Predictions of a model fitted to DFT for materials that may not exist (not first-principles results).

[ML-HSE06] CrO₄Sb₂ (No. 135): predicted E_g = 1.68 eV
[ML-HSE06] CaCu(AsO4)(OH) (P212121): predicted E_g = 3.87 eV